compound, symmetry, system, theory, remark, result
glassy Ge0.16Te0.66Se0.18, -, -, ML-r2SCAN+rVV10, a learned potential made the glass, density (d) 5.25 g/cm^3
SrPdP, P63/mmc, -, ML-r²SCAN, -, electron-phonon resistivity at 300 K 25.1 μΩ-cm
Ca6Ge3Te2Se7, "C2/c, No. 15", -, ML-r2SCAN+rVV10, without LO-TO splitting, ω_max(Γ) 240 cm⁻¹
FeOBr, C2, -, ML-r2SCAN+U, -, effective mass of holes 1.87 m0
ordered Sb2Se1.5S1.5, "C2, No. 5", carriers: electrons, "ML-HSE06 with spin-orbit coupling where it matters, over all directions", -, average electron effective mass 0.38 m0
glassy P0.59W0.25In0.16O2.465, -, -, ML-r2SCAN+rVV10, a learned potential made the glass, density (d) 4.03 g/cm^3
CuMnFeS4, "I-4, No. 82", -, ML-r²SCAN, -, free-carrier plasma frequency 1.52 eV
amorphous SiO2/HfO2 with an oxide layer of 75% Ga and 25% Bi, -, -, ML-r²SCAN, a learned potential made the glass; this method failed a lab check; the HfO2 is largely crystalline, threshold voltage shift ΔV_th -0.164 V